Properties predicted by machine learning for known or invented materials (not calculations)

ML-r2SCAN+U and PBEsol+U run on RbBa₃U₃Ta₂CdO₁₈ (P6₃/mmc) finished: static dielectric constant κ = 24
an ML model of a dielectric-dependent hybrid with spin–orbit coupling run on K₀.₅Na₀.₅TaO₃–PbSn₀.₅Ti₀.₅O₃ heterointerface on a (001) KTa₀.₂₅Nb₀.₇₅O₃ substrate (remark: this method failed a lab check) finished: VBO (K₀.₅Na₀.₅TaO₃ relative to PbSn₀.₅Ti₀.₅O₃) = -1.0 eV
ML-r2SCAN run on KNa₃In₄O₈ (R-3m) (remark: without LO-TO splitting) finished: ω_max(Γ) = 540 cm-1
ML-r2SCAN run on Cu₃Al on top of a-Al₂O₃, with 7 O/nm² at the interface (remark: a learned potential made the glass) finished: unrelaxed work of adhesion = 3.4 J/m²
ML-r2SCAN run on Pt₁₂SiGa₃ (P4/mmm) finished: bare plasma frequency ω_pl = 3.2 eV
ML-r2SCAN+U run on AcCr₃(BO₃)₄ (R32) finished: bulk modulus B = 183 GPa
ML-r2SCAN run on InMo(PO₄)₃ (R-3) finished: electron effective mass m* = 4 m_0
ML-HSE06 run on TiO(SO3) (C2/m) finished: estimated bandgap energy = 3.2 eV
ML-r2SCAN run on Sr₂Y₄PaMoN₉ (P2/m), (2 1 1) face finished: ionisation energy = 3.2 eV
ML-r2SCAN with HSE06's shift run on Ge–Te–Se glass (17 at.% Ge, 36 at.% Te and 47 at.% Se) (remark: a learned potential made the glass; this method failed a lab check) finished: estimated Tauc optical gap = 1.0 eV
ML-HSE06 with spin–orbit coupling run on CdSe–In₀.₄₃₇₅Al₀.₁₈₇₅Ga₀.₃₇₅As heterointerface on a (001) Al₀.₈₁₂₅Ga₀.₁₈₇₅Sb substrate (remark: this method failed a lab check) finished: CBO (In₀.₄₃₇₅Al₀.₁₈₇₅Ga₀.₃₇₅As relative to CdSe) = 0.0 eV
ML-r2SCAN+rVV10 run on LaAl₂PBr₆ (P2/c) finished: electron effective mass m* = 10 m_0
ML-r2SCAN+rVV10 run on amorphous Ta60Co20Hf12Ti8 oxide (remark: a learned potential made the glass) finished: Young modulus = 100 GPa
ML-r2SCAN+rVV10 run on HfBiON glass (25 at.% Hf, 13.5 at.% Bi, 44.3 at.% O and 17.2 at.% N) (remark: a learned potential made the glass) finished: density (d) = 9.4 g/cm^3
ML-r2SCAN+rVV10 run on LiPO₃ (Pnma), (2 1 0) face finished: ionisation energy = 7.7 eV
ML-r2SCAN run on Li₄Ga₃Ge₃O₁₂I (P2₁/m) finished: static dielectric constant κ = 7